Estimated by a model fitted to DFT

bixbyite Y2O3, interstitial Mn with substitutional C on the O site as its nearest neighbour / estimated HSE06 (remark: shallow levels aren't counted) / +5/+4 charge-state transition energy above the VBM 2.09 eV
Si2N2O [Cmc21], Mo_Si-Sn_Si complex / ML-estimated HSE06 (remark: shallow levels aren't counted) / E(-2/-3) − E_VBM 6.01 eV
monoclinic HfO2 [P21/c], Li on Hf's site next to interstitial vanadium (V, which isn't a vacancy) / ML-HSE06 (remark: shallow levels aren't counted) / (3+/2+) thermodynamic transition level above the valence band edge 0.05 eV
4H-SiC [P63mc], Ba on Si's site next to S on Si's site / estimated HSE06 (remark: shallow levels aren't counted) / transition level above valence band (+1/0) 1.13 eV